Rough figures, taken from calculations and perturbed at random.

If you need the transfer energy from bulk Si to bulk Si0.5Ge0.5 for Si0.5Ge0.5 on (111) Si with Al substitution for either Ge or Si at the interface (1.95×10¹⁴ per cm²) (remark: the alloy is an ordered stand-in), approximate r²SCAN gives -0.3 eV.
Here the 3D migration barrier for diffusion of interstitial F in zinc-blende BN (F-43m, 1- charge state) (remark: r2SCAN's barrier changed by -0.42 eV from the smaller supercell to the larger, so it may not be converged in the cell's size) is given by approximate HSE06 as 1.4 eV.
The approximate r²SCAN data give the 3D migration barrier for V(Ru)-mediated Ga(Ru) diffusion in Ru as 2.7 eV.
This section concerns Lu2WO6(001) with a CuGaS2(110) overlayer, whose band offset VBM(film) − VBM(substrate) in approximate r2SCAN+rVV10 with HSE06 band edges is about 2.69 eV.
